Si in Pnnm, interstitial Si, in the growth that favours it most
functional: ML-r2SCAN with HSE06 band edges
remark: further charges may be stable
defect formation enthalpy with the Fermi energy at midgap: 2.91 eV

Ta2Pd3Se8 in Pbam, #55, point defect Ba_{Se}, in the growth limit that most favours this defect
functional: ML-r2SCAN with HSE06 band edges
remark: further charges may be stable
defect formation enthalpy with the Fermi energy at midgap: 3.12 eV

GaS in P63/mmc, #194, point defect H_{i}
functional: an ML model of the study of a defect (r2SCAN+rVV10, against HSE06's band edges)
remark: further charges may be stable
formation energy of the defect with the Fermi level at mid-gap, under growth conditions that favour it: 1.92 eV

BaSrAg2Te2F2 in P4mm, #99, point defect S_{F}, in the growth limit that most favours this defect
functional: ML-r2SCAN with HSE06 band edges
remark: further charges may be stable
defect formation enthalpy with the Fermi energy at midgap: 1.63 eV

SrAl6V4O20 in Cmcm, La on Sr's site, in the growth that favours it most
functional: ML-r2SCAN with HSE06 band edges
remark: further charges may be stable
defect formation enthalpy with the Fermi energy at midgap: -0.34 eV

LiInS2 in Pna21, #33, point defect Mg_{In}, in the growth limit that most favours this defect
functional: ML-r2SCAN with HSE06 band edges
remark: further charges may be stable
defect formation enthalpy with the Fermi energy at midgap: 0.49 eV

CaZn3O4 in Cm, #8, point defect Li_{Zn}, in the growth limit that most favours this defect
functional: ML-r2SCAN with HSE06 band edges
remark: further charges may be stable
defect formation enthalpy with the Fermi energy at midgap: 0.73 eV

CaLaAgS3 in Cmcm, #63, point defect V_{S}, in the growth limit that most favours this defect
functional: ML-r2SCAN+rVV10 with HSE06 band edges
remark: further charges may be stable
defect formation enthalpy with the Fermi energy at midgap: 2.76 eV

Bi2O2(SO4) in C2/c, #15, point defect Co_{Bi}
functional: an ML model of the study of a defect (r2SCAN, against HSE06's band edges)
remark: further charges may be stable
formation energy of the defect with the Fermi level at mid-gap, under growth conditions that favour it: 1.29 eV

Ba2B4Se13 in P21/c, #14, point defect F_{Se}, in the growth limit that most favours this defect
functional: ML-r2SCAN with HSE06 band edges
remark: further charges may be stable
defect formation enthalpy with the Fermi energy at midgap: 0.99 eV

SrIn2O4 in Pnma, Zr on In's site, in the growth that favours it most
functional: ML-r2SCAN with HSE06 band edges
remark: further charges may be stable
defect formation enthalpy with the Fermi energy at midgap: -1.18 eV

NiC2O4 in P21/c, O vacancy, in the growth that favours it most
functional: ML-r2SCAN with HSE06 band edges
remark: further charges may be stable
defect formation enthalpy with the Fermi energy at midgap: 2.87 eV

FePS in P21/c, #14, point defect As_{S}, in the growth limit that most favours this defect
functional: ML-r2SCAN with HSE06 band edges
remark: further charges may be stable
defect formation enthalpy with the Fermi energy at midgap: 0.85 eV

BaMg2Sb2 in P-3m1, #164, point defect Cu_{Mg}, in the growth limit that most favours this defect
functional: ML-r2SCAN+rVV10 with HSE06 band edges
remark: further charges may be stable
defect formation enthalpy with the Fermi energy at midgap: 0.74 eV

Ag3SbTe2S2 in C2, #5, point defect N_{Te}, in the growth limit that most favours this defect
functional: ML-r2SCAN+rVV10 with HSE06 band edges
remark: further charges may be stable
defect formation enthalpy with the Fermi energy at midgap: 3.75 eV

C6H4CuNO2 in Fdd2, #43, point defect V_{C}, in the growth limit that most favours this defect
functional: ML-r2SCAN+rVV10 with HSE06 band edges
remark: further charges may be stable
defect formation enthalpy with the Fermi energy at midgap: 1.00 eV

Li4Sc3PuS8 in R-3m, #166, point defect V_{S}, in the growth limit that most favours this defect
functional: ML-r2SCAN+rVV10 with HSE06 band edges
remark: further charges may be stable
defect formation enthalpy with the Fermi energy at midgap: 1.06 eV

Tl2CdSnSe2S2 in P1, interstitial H
functional: an ML model of the study of a defect (r2SCAN, against HSE06's band edges)
remark: further charges may be stable
formation energy of the defect with the Fermi level at mid-gap, under growth conditions that favour it: 1.08 eV

AgZn3O4 in Pca21, #29, point defect Sr_{Ag}
functional: an ML model of the study of a defect (r2SCAN, against HSE06's band edges)
remark: further charges may be stable
formation energy of the defect with the Fermi level at mid-gap, under growth conditions that favour it: 0.93 eV

TlDyP2Se6 in P2/m, #10, point defect Dy_{P}, in the growth limit that most favours this defect
functional: ML-r2SCAN with HSE06 band edges
remark: further charges may be stable
defect formation enthalpy with the Fermi energy at midgap: 1.74 eV

Ga7AlAs8 in F-43m, #216, point defect Ga_{Al}, in the growth limit that most favours this defect
functional: ML-r2SCAN with HSE06 band edges
remark: further charges may be stable
defect formation enthalpy with the Fermi energy at midgap: -0.08 eV

Ag2CdGeTe2Se2 in C2, #5, point defect Sb_{Ge}, in the growth limit that most favours this defect
functional: ML-r2SCAN+rVV10 with HSE06 band edges
remark: further charges may be stable
defect formation enthalpy with the Fermi energy at midgap: 0.87 eV

Sn3O4 in P21/c, #14, point defect Cr_{Sn}
functional: an ML model of the study of a defect (r2SCAN+rVV10, against HSE06's band edges)
remark: further charges may be stable
formation energy of the defect with the Fermi level at mid-gap, under growth conditions that favour it: 1.02 eV

CaSiO3 in C2/c, #15, point defect Li_{Ca}, in the growth limit that most favours this defect
functional: ML-r2SCAN with HSE06 band edges
remark: further charges may be stable
defect formation enthalpy with the Fermi energy at midgap: 0.53 eV

CsMnIrH6 in P212121, #19, point defect Ir_{i}, in the growth limit that most favours this defect
functional: ML-r2SCAN with HSE06 band edges
remark: further charges may be stable
defect formation enthalpy with the Fermi energy at midgap: 2.97 eV

Si3N4 in Fd-3m, #227, point defect N_{i}, in the growth limit that most favours this defect
functional: ML-r2SCAN with HSE06 band edges
remark: further charges may be stable
defect formation enthalpy with the Fermi energy at midgap: 7.74 eV

K2PrI5 in Pnma, I vacancy, in the growth that favours it most
functional: ML-r2SCAN+rVV10 with HSE06 band edges
remark: further charges may be stable
defect formation enthalpy with the Fermi energy at midgap: 0.26 eV

Sc2ZrTaN5 in Pbam, interstitial Sc, in the growth that favours it most
functional: ML-r2SCAN with HSE06 band edges
remark: further charges may be stable
defect formation enthalpy with the Fermi energy at midgap: 2.52 eV

Na5Pr4Si4O16F in I-4, #82, point defect Cl_{O}, in the growth limit that most favours this defect
functional: ML-r2SCAN with HSE06 band edges
remark: further charges may be stable
defect formation enthalpy with the Fermi energy at midgap: 1.04 eV

Ga4SnO8 in C2/m, #12, point defect Cu_{i}
functional: an ML model of the study of a defect (r2SCAN, against HSE06's band edges)
remark: further charges may be stable
formation energy of the defect with the Fermi level at mid-gap, under growth conditions that favour it: 0.19 eV

LaCO in C2/m, #12, point defect Mg_{i}
functional: an ML model of the study of a defect (r2SCAN+rVV10, against HSE06's band edges, with one trapped carrier's self-interaction removed)
remark: further charges may be stable
formation energy of the defect with the Fermi level at mid-gap, under growth conditions that favour it: 0.56 eV

ZnAu9Se4F9 in C2221, #20, point defect F_{Se}, in the growth limit that most favours this defect
functional: ML-r2SCAN with HSE06 band edges
remark: further charges may be stable
defect formation enthalpy with the Fermi energy at midgap: 1.33 eV